Estimates, from a fitted model

Columns: ML-estimated elastic constant C11 [GPa]; ML-estimated highest optical mode frequency [cm^-1]
Sc4In2Y3 is 90, 211
CaLiF3 is 130, 431
CuPb is 90, 181
Fe0.93O0.92Sb0.08 is 230, 552
trichloroamine is 10, 995
Nb1.5Mn1.5 is 290, 244
Tm2SrH8 is 140, 1489
OsNiCo is 390, 261
Zn2Ge is 110, 188
NbLiSe3 is 63, 330
Mn0.98Cd0.002Mg0.008Ca0.01CO3 is 220, 1435
Re0.4Ni0.6 is 410, 260
Li0.9Na0.1I is 29, 181